Machine-learning estimates, not calculations

Compound & Method & Remark & Result \\
\hline
Pm$\bar{3}$m MgPd (110)/P6$_3$/m Nb$_3$S$_4$ (10$\bar{1}$0) & ML-estimated r²SCAN+rVV10 & - & ideal work of separation (W$_{sep}$) 1.5 J/m² \\
R-3m PtCoO2(0001) on Pm-3m Pd3Sn(111) & ML-estimated r²SCAN+rVV10 & - & ideal work of separation (W$_{sep}$) 4.66 J/m² \\
P63/mmc Hf(0001) on Pm-3m ScRh3(110) & ML-estimated r²SCAN+rVV10 & - & ideal work of separation (W$_{sep}$) 5.86 J/m² \\
Ca (111)/wurtzite-type AlN (11$\bar{2}$0) & ML-estimated r²SCAN+rVV10 & this method failed its lab check & separation work 1.92 J/m² \\
Fm-3m Rh2P(110) on Pbam Ru5Si3(110) & ML-estimated r²SCAN+rVV10 & - & ideal work of separation (W$_{sep}$) 4.35 J/m² \\
Pm$\bar{3}$m FeCo (110)/Fm$\bar{3}$m HfO$_2$ (110) & ML-estimated r²SCAN+rVV10 & this method failed a lab check: work of separation & ideal work of separation (W$_{sep}$) 1.61 J/m² \\
F-43m BeSe(110) on I-42d AgGaTe2(101) & ML-estimated r²SCAN+rVV10 & - & ideal work of separation (W$_{sep}$) 0.28 J/m² \\
Im$\bar{3}$m W (110)/Pbam Bi$_2$Al$_4$O$_9$ (100) & ML-estimated r²SCAN+rVV10 & this method failed a lab check: work of separation & ideal work of separation (W$_{sep}$) 0.47 J/m² \\
F$\bar{4}$3m InAs (100)/P4$_2$/mnm GeO$_2$ (100) & ML-estimated r²SCAN+rVV10 & - & ideal work of separation (W$_{sep}$) 0.57 J/m² \\
Fm$\bar{3}$m Rh (110)/P6$_3$/mmc Ru (0001) & ML-estimated r²SCAN+rVV10 & - & ideal work of separation (W$_{sep}$) 4.71 J/m² \\
P6$_3$/mmc La (0001)/P$\bar{3}$m1 AgScSe$_2$ (10$\bar{1}$2) & ML-estimated r²SCAN+rVV10 & this method failed a lab check: work of separation & ideal work of separation (W$_{sep}$) 2 J/m² \\
R$\bar{3}$m Bi (01$\bar{1}$2)/Pm$\bar{3}$n Cr$_3$Si (110) & ML-estimated r²SCAN+rVV10 & - & ideal work of separation (W$_{sep}$) 3.16 J/m² \\
Pm$\bar{3}$m SrHg (100)/Pnma PtGe (001) & ML-estimated r²SCAN+rVV10 & - & ideal work of separation (W$_{sep}$) 2.06 J/m² \\
Fm$\bar{3}$m HoN (100)/P$\bar{4}$2$_1$m BaTe$_3$ (001) & ML-estimated r²SCAN+rVV10 & - & ideal work of separation (W$_{sep}$) 0.5 J/m² \\
Pm$\bar{3}$m ThRh$_3$ (111)/Fm$\bar{3}$m NaBr (100) & ML-estimated r²SCAN+rVV10 & this method failed a lab check: work of separation & ideal work of separation (W$_{sep}$) 0.64 J/m² \\
I4$_1$/amd YSi$_2$ (101)/I4$_1$md TaP (101) & ML-estimated r²SCAN+rVV10 & - & ideal work of separation (W$_{sep}$) 2.72 J/m² \\
P4$_2$/nmc HfO$_2$ (001)/P4/nmm LaSF (001) & ML-estimated r²SCAN+rVV10 & - & ideal work of separation (W$_{sep}$) 1.05 J/m² \\
P4/mbm Mo3B2(100) on P-1 Fe3Al2Si3(001) & ML-estimated r²SCAN+rVV10 & this method failed a lab check: work of separation & ideal work of separation (W$_{sep}$) 5.46 J/m² \\
Fm$\bar{3}$m Ir (111)/Pmn2$_1$ AgCd$_2$GaS$_4$ (100) & ML-estimated r²SCAN+rVV10 & this method failed a lab check: work of separation & ideal work of separation (W$_{sep}$) 1.79 J/m² \\
P6$_3$/mmc Ta$_2$AlC (0001)/Fm$\bar{3}$m YSe (100) & ML-estimated r²SCAN+rVV10 & - & ideal work of separation (W$_{sep}$) 2.17 J/m² \\
P63/mmc Ho(10-11) on Pbcn Mo2C(101) & ML-estimated r²SCAN+rVV10 & - & ideal work of separation (W$_{sep}$) 3.97 J/m² \\
Pna2$_1$ CdP$_2$ (010)/Fm$\bar{3}$m Cs$_2$PbCl$_6$ (100) & ML-estimated r²SCAN+rVV10 & - & ideal work of separation (W$_{sep}$) 0.55 J/m² \\
Cmcm ZrSi$_2$ (010)/P2$_1$2$_1$2 Pd$_7$Se$_4$ (010) & ML-estimated r²SCAN+rVV10 & - & ideal work of separation (W$_{sep}$) 3.78 J/m² \\
P63/mmc Zr(0001) on Pm-3m YMg(111) & ML-estimated r²SCAN+rVV10 & - & ideal work of separation (W$_{sep}$) 2.51 J/m² \\
I4/mmm Y2BiO2(001) on Aem2 Bi2TeO5(100) & ML-estimated r²SCAN+rVV10 & this method failed a lab check: work of separation & ideal work of separation (W$_{sep}$) 2.58 J/m² \\
Pm$\bar{3}$m ZrIr$_3$ (100)/Fm$\bar{3}$m Ag (100) & ML-estimated r²SCAN+rVV10 & - & ideal work of separation (W$_{sep}$) 3.8 J/m² \\
R$\bar{3}$m HgIn (01$\bar{1}$2)/P4/nmm TaMoN (001) & ML-estimated r²SCAN+rVV10 & - & ideal work of separation (W$_{sep}$) 1.3 J/m² \\
Ce(111) on PtSi(011) (MnP structure) & ML-estimated r²SCAN+rVV10 & this method has passed no lab check, and failed one on pairs that react & separation work 3.34 J/m² \\
Fd$\bar{3}$m YIr$_2$ (111)/I4$_1$/amd Sn (101) & ML-estimated r²SCAN+rVV10 & - & ideal work of separation (W$_{sep}$) 3.11 J/m² \\
I4/mcm Pt$_3$Ge (101)/Pm$\bar{3}$m TmAu (110) & ML-estimated r²SCAN+rVV10 & - & ideal work of separation (W$_{sep}$) 3.52 J/m² \\
Pca2$_1$ CoAsS (010)/Fm$\bar{3}$m LiH (100) & ML-estimated r²SCAN+rVV10 & - & ideal work of separation (W$_{sep}$) 0.5 J/m² \\
Fm$\bar{3}$m Pt (100)/I$\bar{4}$2d MgGeAs$_2$ (001) & ML-estimated r²SCAN+rVV10 & this method failed a lab check: work of separation & ideal work of separation (W$_{sep}$) 3.29 J/m² \\